- FrZnF₃ in Pm3̄m, for T = 300 K: ML-r2SCAN lattice thermal conductivity 2.84 W/(m K)